compound, space group, method, result
K2Te12Ir3Pd2(101) slab, P2_1/m, ML-r2SCAN+rVV10, E_vac − EF 4.5 eV
CaNi4Ti, F-43m, "ML-r2SCAN, from the Fermi surface", mean plasma frequency 2.9 eV